Surrogate-model predictions

Q: What does estimated r²SCAN+rVV10 give for Fm-3m Au (100)/Fd-3m LuRh2 (100)?
A: The work of separation is 3.65 J/m^2.

Task: estimate the estimated r²SCAN+rVV10 result for P63/mmc YSF (0001)/R-3m Bi2Se3 (0001).
Answer: work of separation 0.3 J/m^2

Q: What does estimated r²SCAN+rVV10 give for Fm-3m ScSb (100)/P63/mmc PdTe (10-10)?
A: The work of separation is 0.69 J/m^2.

Q: What does estimated r²SCAN+rVV10 give for C2/m NbTe2 (20-1)/Cmc21 K2S3 (110) (remark: this method failed a lab check: work of separation)?
A: The work of separation is 0.27 J/m^2.

Task: estimate the estimated r²SCAN+rVV10 result for Pm-3m NbRh3(111) on Pmc21 AlInN2(010) [wurtzite (10-10)] (remark: this method failed a lab check: work of separation).
Answer: work of separation 2.91 J/m^2

Q: What does estimated r²SCAN+rVV10 give for Li (110) on a PbO (001) substrate (remark: this method failed a lab check: a work of adhesion's change between two substrates)?
A: The work of separation is 0.47 J/m^2.

Task: estimate the estimated r²SCAN+rVV10 result for I4/m Ba2CaWO6(112) on I-42d CuAlSe2(101).
Answer: work of separation 0.97 J/m^2

Task: estimate the estimated r²SCAN+rVV10 result for I41/amd YSi2 (103)/Fm-3m CoSi2 (110).
Answer: work of separation 2.27 J/m^2

Q: What does estimated r²SCAN+rVV10 give for P63/mcm Ti5Si3(10-10) on P-3m1 Zr5Te6(11-20)?
A: The work of separation is 2.86 J/m^2.

Task: estimate the estimated r²SCAN+rVV10 result for P4/mmm FePd (001)/Fm-3m BaO (100) (remark: this method failed a lab check: work of separation).
Answer: work of separation 1.96 J/m^2

Q: What does estimated r²SCAN+rVV10 give for Im-3m Nb (110)/C2/c SnNb2O6 (100) (remark: this method failed a lab check: work of separation)?
A: The work of separation is 1.49 J/m^2.

Q: What does estimated r²SCAN+rVV10 give for R-3m SrSn2As2 (0001)/P42/nmc ZrO2 (101) (remark: this method failed a lab check: work of separation)?
A: The work of separation is 0.39 J/m^2.

Q: What does estimated r²SCAN+rVV10 give for R-3m Y2C (10-14)/R-3c PrAlO3 (10-14) (remark: this method failed a lab check: work of separation)?
A: The work of separation is 1.5 J/m^2.

Task: estimate the estimated r²SCAN+rVV10 result for P63/mcm Zr5Al3C (10-10)/I4/m Nb5Se4 (110).
Answer: work of separation 1.91 J/m^2

Q: What does estimated r²SCAN+rVV10 give for Pm-3n W (111)/Pm-3m Sr3SnO (100)?
A: The work of separation is 2.52 J/m^2.

Task: estimate the estimated r²SCAN+rVV10 result for Pnma Ni2Ge(100) on Fd-3m LaNi2(100).
Answer: work of separation 3.04 J/m^2

Task: estimate the estimated r²SCAN+rVV10 result for P42/mnm SnO2 (101)/Pnma GeSe (100).
Answer: work of separation 0.65 J/m^2

Task: estimate the estimated r²SCAN+rVV10 result for I4/mmm TaNi2 (110)/R-3m Sb2Te3 (0001) (remark: this method failed a lab check: work of separation).
Answer: work of separation 1.65 J/m^2

Q: What does estimated r²SCAN+rVV10 give for C2/c Nb2O5 (001)/I41/amd CaCrO4 (100)?
A: The work of separation is 0.99 J/m^2.

Task: estimate the estimated r²SCAN+rVV10 result for P-6m2 TaN (10-11)/Pm-3m MgPd (111).
Answer: work of separation 3.36 J/m^2

Task: estimate the estimated r²SCAN+rVV10 result for Fd-3m LuIr2 (111)/Pm-3m ErMg (100).
Answer: work of separation 4.09 J/m^2

Q: What does estimated r²SCAN+rVV10 give for I4/mcm Hf2Si(211) on P-3m1 Hf2N2S(01-11) (remark: this method failed a lab check: work of separation)?
A: The work of separation is 1.92 J/m^2.

Q: What does estimated r²SCAN+rVV10 give for Pm-3m Sc3InN (110)/Aem2 Ta3S2 (010)?
A: The work of separation is 1.73 J/m^2.

Task: estimate the estimated r²SCAN+rVV10 result for Fm-3m Co2MnAl(110) on P42/ncm AuBr(001) (remark: this method failed a lab check: work of separation).
Answer: work of separation 0.82 J/m^2

Q: What does estimated r²SCAN+rVV10 give for R-3m NaInSe2 (11-20)/R3m MoS2 (0001)?
A: The work of separation is 0.27 J/m^2.

Task: estimate the estimated r²SCAN+rVV10 result for P42/m PdS (110)/F-43m YPtSb (110).
Answer: work of separation 1.75 J/m^2

Task: estimate the estimated r²SCAN+rVV10 result for P4/nmm HfSiS (001)/P4/nmm NdOCl (001) (remark: this method failed a lab check: work of separation).
Answer: work of separation 0.28 J/m^2

Q: What does estimated r²SCAN+rVV10 give for Fm-3m LaMg3 (111)/P63/mmc WSe2 (0001) (remark: this method failed a lab check: work of separation)?
A: The work of separation is 0.89 J/m^2.

Q: What does estimated r²SCAN+rVV10 give for Cmcm NbB (111)/Pmmn Ag3Sn (001)?
A: The work of separation is 2.46 J/m^2.

Q: What does estimated r²SCAN+rVV10 give for P-421c Pd4Se (100)/P-43m Cu3TaSe4 (110) (remark: this method failed a lab check: work of separation)?
A: The work of separation is 1.63 J/m^2.

Q: What does estimated r²SCAN+rVV10 give for Pmn21 Cu2HgSiS4 (110)/Pna21 ZnSiN2 (100)?
A: The work of separation is 0.98 J/m^2.

Q: What does estimated r²SCAN+rVV10 give for I4/mcm W5Si3(110) on Pnma Ni2Ge(100)?
A: The work of separation is 3.84 J/m^2.